crystal & symmetry & theory & universal elastic anisotropy (A_U) \\
\hline
Mg9Zn7Ga21Ni3 & Pmma & ML-r²SCAN & 0.3 \\
La3Au2Ru4 & C2/m & ML-r²SCAN & 1.2 \\
Ca2Hf4Ga5Ir2Pd3 & P4mm & ML-r²SCAN & 0.9 \\
Sc4Ni2Zn & R-3m & ML-r²SCAN & 0.7 \\
ZrZn2Al2 & I4/mmm & ML-r²SCAN & 0.28 \\
Ta3MnZn7 & Cmcm & ML-r²SCAN & 0.4 \\
WFe4V & Pmm2 & ML-r²SCAN & 0.17 \\
Sr2Pd2Zn15 & R-3m & ML-r²SCAN & 0.17 \\
Bi2GaSbO6 & C2/c & ML-r²SCAN & 1.8 \\
Mg4Au3As & R-3m & ML-r²SCAN & 4 \\
WGaNbO6 & P-31c & ML-r²SCAN & 0.6 \\
Ta3VRu2 & P4/mmm & ML-r²SCAN & 0.15 \\
CuIn5Te8 & P-42m & ML-r²SCAN+rVV10 & 0.9 \\
Ti2B2C & Cmcm & ML-r²SCAN & 0.09 \\
ordered Ta0.5Nb0.5Sc2 & F-43m & ML-r²SCAN & 0.06 \\
SrCa3Zr16P20 & P-6m2 & ML-r²SCAN & 0.5 \\